Machine-learning estimates, not calculations

Within ML-r2SCAN+rVV10, Pm-3m VIr3(110) grown on Fm-3m RbF(100) (remark: this method failed a lab check: work of separation) is found to have a work of separation per unit area of 0.68 J/m2.